Formula	Symmetry	Case	Method	H adsorption energy (HSE06) [eV]
Mg8Sn2Ir4Ru	#2	(10-1) face	an ML model of the study of adsorption in HSE06 (starting from r2SCAN's structures)	-0.88